crystal; method; remark; predicted Tauc gap energy ET [eV]
amorphous Pb60Ta21Te12W7 oxide; ML-r2SCAN with HSE06's shift; "a learned potential made the glass; this method failed a lab check"; 3.45
amorphous Mg56Ta44 oxide; ML-r2SCAN with HSE06's shift; "a learned potential made the glass; this method failed a lab check"; 4.99
amorphous Hf55Al28La17 oxide; ML-r2SCAN with HSE06's shift; "a learned potential made the glass; this method failed a lab check"; 5.67
non-crystalline AlSiPOx (Al:Si:P = 46:45:9); ML-r2SCAN with HSE06's shift; "a learned potential made the glass; this method failed a lab check"; 6.55
non-crystalline hafnium lanthanum silicon oxide (La/(Hf+La+Si) = 0.17, Si/(Hf+La+Si) = 0.05); ML-r2SCAN with HSE06's shift; "a learned potential made the glass; this method failed a lab check"; 5.57
amorphous Sb96Al4 oxynitride with 5% N; ML-r2SCAN with HSE06's shift; "a learned potential made the glass; this method failed a lab check"; 3.16
amorphous Si63Ca22Lu15 oxide; ML-r2SCAN with HSE06's shift; "a learned potential made the glass; this method failed a lab check"; 6.44
non-crystalline TiTeHfBiOx (Ti:Te:Hf:Bi = 44:39:9:8); ML-r2SCAN with HSE06's shift; "a learned potential made the glass; this method failed a lab check"; 3.70
amorphous Sn83In17 oxide; ML-r2SCAN with HSE06's shift; "a learned potential made the glass; this method failed a lab check"; 2.14
non-crystalline SnGaWMgOx (Sn:Ga:W:Mg = 69:19:7:5); ML-r2SCAN with HSE06's shift; "a learned potential made the glass; this method failed a lab check"; 2.85
amorphous Zr55Pb45 oxide; ML-r2SCAN with HSE06's shift; "a learned potential made the glass; this method failed a lab check"; 3.26
non-crystalline Al-Hf-O-N (cation ratio Al:Hf = 69:31, N/(N+O) = 0.5); ML-r2SCAN with HSE06's shift; "a learned potential made the glass; this method failed a lab check"; 3.90